Q: What does ML-PBEsol give for Sc$_{5}$Sn$_{11}$ [No. 90]?
A: The compression modulus is 71 GPa.

Task: estimate the ML-r²SCAN+rVV10 result for Zr$_{7}$CoH$_{12}$ [No. 11].
Answer: elastic shear modulus 57 GPa

Task: estimate the ML-r²SCAN result for the (110) surface of BeSiSb2 [I-42d].
Answer: ionization potential 4.93 eV

Task: estimate the ML-r²SCAN result for VIr3 [P63/mmc].
Answer: elastic shear modulus 209 GPa

Task: estimate the ML-r²SCAN+U result for the Ca_As + As_Ca antisite pair in Ca$_{2}$As$_{2}$O$_{5}$ [No. 62] (charge: 0).
Answer: formation energy of a close antisite pair 2.33 eV

Task: estimate the ML-HSE06 with spin–orbit coupling result for the In$_{0.6875}$Al$_{0.3125}$As$_{0.6875}$Sb$_{0.3125}$/In$_{0.25}$Al$_{0.1875}$Ga$_{0.5625}$Sb heterojunction grown on In$_{0.8125}$Ga$_{0.1875}$As(001) (remark: this method failed a lab check).
Answer: E$_{v}$(In$_{0.6875}$Al$_{0.3125}$As$_{0.6875}$Sb$_{0.3125}$) - E$_{v}$(In$_{0.25}$Al$_{0.1875}$Ga$_{0.5625}$Sb) -0.52 eV

Task: estimate the ML-HSE06 with spin–orbit coupling result for Hg0.4375Zn0.5625Te/Hg0.375Mg0.625S0.4375Te0.5625 on CdTe(001) (remark: this method failed a lab check).
Answer: E$_{v}$(Hg$_{0.4375}$Zn$_{0.5625}$Te) - E$_{v}$(Hg$_{0.375}$Mg$_{0.625}$S$_{0.4375}$Te$_{0.5625}$) 0.57 eV

Task: estimate the ML-HSE06 result for a Na$_{2}$TiO$_{3}$(110) slab [No. 29] (from the bulk band edges).
Answer: ionization potential 6.10 eV